These calculated values have been blurred a little, so none is exact

{"compound": "bixbyite In2O3", "space_group": "Ia-3", "system": "C on O's site next to W on In's site", "method": "approximate DFT-HSE06", "remark": "the host may rearrange around C_O–W_In(+8); C_O–W_In(+8) may not be converged; C_O–W_In(+7) has rearranged away from the named sites; the host may rearrange around C_O–W_In(+7); C_O–W_In(+7) may not be converged; a level of C_O–W_In may be missing", "E_CBM - E(7+/8+) [eV]": 2.5}